# Neural-network predictions for known or invented materials (not first-principles results)

compound & symmetry & theory & remark & result \\
\hline
Ba7Ga6O18Zr & No. 148 & ML-r2SCAN & - & single-crystal elastic constant C13 53 GPa \\
cesium scandium bromide Cs3Sc2Br9 & No. 194 & ML-r²SCAN+rVV10 & - & effective mass of conduction electrons within the a–b plane 5.0 m_0 \\
Y2SbAs3Pd2Pt2 & Pm & ML-r2SCAN & - & cohesive energy including spin-orbit coupling 4.68 eV per atom \\
Y2Ag6Sn3 intermetallic & No. 189 & ML-r2SCAN & - & RMS Fermi velocity 4.77 ×10⁵ m/s \\
thallium magnesium cerium sulfide Tl2MgCeS4 & No. 10 & ML-r²SCAN+rVV10 shifted to the HSE06 gap & - & absorption threshold for vertical transitions at α = 1 μm⁻¹ 1.78 eV \\
lanthanum scandium oxide LaScO3 & No. 62 & ML-r2SCAN & - & E_b (hole polaron) 269 meV \\
CaGa5Fe31Pt3 intermetallic & No. 123 & ML-r2SCAN & - & DOS(E_F) 0.585 per eV per atom \\
C14H12CoN4Se5 & No. 12 & ML-r²SCAN+rVV10 & - & magnetization 0.046 T \\
Fm-3m Pt(110) on Fd-3m La2Zr2O7(110) & - & ML-r²SCAN+rVV10 & - & interface dipole Δ 1.76 eV \\
copper manganese telluride Cu2MnTe4 & No. 74 & ML-r2SCAN & - & DOS(E_F) 0.516 per eV per atom \\
BaMo(AsO4)2 & P-3 & ML-r²SCAN+U shifted to the HSE06 gap & - & ordinary refractive index at 589 nm 1.95 \\
I3Ir2N5Ti10 & No. 115 & ML-PBEsol & - & magnetization 0.018 T \\
Cu3SnS4 & I-42m & ML-HSE06 & - & mass density 4.70 g cm⁻³ \\
holmium bismuth oxide HoBi4O8 & No. 8 & ML-r2SCAN & - & ΔH_f (incl. SOC) -1.59 eV per atom \\
Ho6Ti9Al4Si9Ni6 & P4/mmm & ML-r2SCAN & 4f moments left out & net magnetic moment μ 0.001 μB per atom \\
sodium gallium hydride Na2GaH5 & No. 15 & ML-r²SCAN+rVV10 & - & phonon free energy F_ph(200 K) 110.4 meV atom⁻¹ \\